Surrogate-model predictions

beta-Si3N4 in P63/m, In in place of one Si atom next to an O atom at an interstitial site; ML-HSE06; energy gain upon In_Si(-1) + O_i(0) → In_Si–O_i(-1): 0.24 eV
wurtzite GaN in P63mc, complex of a Re_Ga substitution and a Fe atom at an interstitial site; ML-HSE06; binding energy when E_F lies at the conduction band's bottom: 1.06 eV
alpha-BeO, Cl_i defect and substitutional Si on the Be site side by side; ML-HSE06; binding energy (positive if they attract) (Fermi level at the valence band's top): -2.01 eV
α-Al2O3, Si_O-H_i complex; ML-HSE06; binding energy for Si_O(-2) + H_i(+1) → Si_O–H_i(-1): 3.65 eV